# Approximate values from a learned model for possibly hypothetical materials (not simulated directly)

| Formula | Functional | γ_int [J m⁻²] |
|---|---|---|
| 4H-SiC (0001)–Hf5Ge3 interface | ML-DFT-r2SCAN | 1.83 |
| ZrN on In2AsP(001) | ML-DFT-r2SCAN | 1.26 |
| Nb3Ga on BP(001) | ML-DFT-r2SCAN | 0.98 |
| LaCo5 on AlGaN2(0001) | ML-DFT-r2SCAN | 1.09 |
| β-Ga2O3 (100)–CaPb3 interface | ML-DFT-r2SCAN | -1.60 |
| ZnSe (001)–Ru2Si interface | ML-DFT-r2SCAN | 1.41 |
| PtGe on Cd2SeTe(001) | ML-DFT-r2SCAN | 0.81 |
| GaSb (110)–Ti3Ga interface | ML-DFT-r2SCAN | 0.60 |
| diamond (100)–ErS interface | ML-DFT-r2SCAN | 3.84 |
| V3Sn on Si(001), with segregated Sc | ML-DFT-r2SCAN | 0.33 |
| ErAs on c-BN(110) | ML-DFT-r2SCAN | 3.25 |
| InAlAs2 (110)–PtSi interface | ML-DFT-r2SCAN | 0.66 |
| GaAs (110)–ZrNi3 interface | ML-DFT-r2SCAN | 0.80 |
| VPt3 on InAlAs2(001) | ML-DFT-r2SCAN | 0.37 |
| α-Ga2O3 (0001)–Sn interface | ML-DFT-r2SCAN | 0.94 |
| GaN (0001)–Zr2Si interface | ML-DFT-r2SCAN | -0.92 |
| α-Ga2O3 (0001)–NiSi interface | ML-DFT-r2SCAN | -0.43 |
| Ga2AsSb (001)–TiP interface | ML-DFT-r2SCAN | 1.25 |
| ZnO (000-1)–SrVO3 interface | ML-DFT-r2SCAN | 0.34 |
| VP on Si(001) | ML-DFT-r2SCAN | 1.70 |
| β-Ga2O3 (-201)–VB interface | ML-DFT-r2SCAN | 0.65 |
| 6H-SiC (0001)–RhBi interface | ML-DFT-r2SCAN | 0.84 |
| GaN (10-10)–ZrSi2 interface | ML-DFT-r2SCAN | 0.76 |
| TaNi2Ga on ZnTe(001) | ML-DFT-r2SCAN | 1.03 |